Machine-learning estimates, not calculations

Task: estimate the ML-r²SCAN+rVV10 result for P-3m1 Ta2C(01-11) on R-3m PtCoO2(01-12).
Answer: work per unit area to separate the interface into two free surfaces 3.3 J/m^2

Task: estimate the ML-r²SCAN+rVV10 result for a LaPt2(100)/ZrH2(101) junction.
Answer: work per unit area to separate the interface into two free surfaces 2.2 J/m^2

Q: What does ML-r²SCAN+rVV10 give for a ZnRh2O4(100)/RbGeI3(100) junction?
A: The work per unit area to separate the interface into two free surfaces is 0.9 J/m^2.

Task: estimate the ML-r²SCAN+rVV10 result for a tetragonal YSi2(001)/Hf2S(0001) junction.
Answer: work per unit area to separate the interface into two free surfaces 3.8 J/m^2

Task: estimate the ML-r²SCAN+rVV10 result for a Co2AlSi2(0001)/PdSi(111) junction.
Answer: work per unit area to separate the interface into two free surfaces 2.3 J/m^2

Q: What does ML-r²SCAN+rVV10 give for a PbI2(0001) [4H polytype]/hexagonal Si3N4(0001) junction?
A: The work per unit area to separate the interface into two free surfaces is 0.5 J/m^2.

Q: What does ML-r²SCAN+rVV10 give for a Co2MnGa(100)/HfTe3(001) junction?
A: The work per unit area to separate the interface into two free surfaces is 1.8 J/m^2.

Task: estimate the ML-r²SCAN+rVV10 result for P63/mmc Sm(0001) on P63mc ZnO(0001)A (remark: this method failed a lab check: work of separation).
Answer: work per unit area to separate the interface into two free surfaces 3.6 J/m^2

Task: estimate the ML-r²SCAN+rVV10 result for a Pd(110)/HfGeTe4(010) junction (remark: this method failed a lab check: work of separation).
Answer: work per unit area to separate the interface into two free surfaces 1.9 J/m^2

Q: What does ML-r²SCAN+rVV10 give for a Hf3Ge2(100)/KAlF4(001) junction (remark: this method failed a lab check: work of separation)?
A: The work per unit area to separate the interface into two free surfaces is 0.7 J/m^2.

Task: estimate the ML-r²SCAN+rVV10 result for Al(001) on BeO(10−10) (wurtzite structure) (remark: this method failed a lab check: a work of adhesion's change between two substrates).
Answer: reversible work per unit area to separate the interface into two free surfaces 0.4 J/m^2

Task: estimate the ML-r²SCAN+rVV10 result for a Lu(0001)/BaH2(001) junction (remark: this method failed a lab check: work of separation).
Answer: work per unit area to separate the interface into two free surfaces 1.4 J/m^2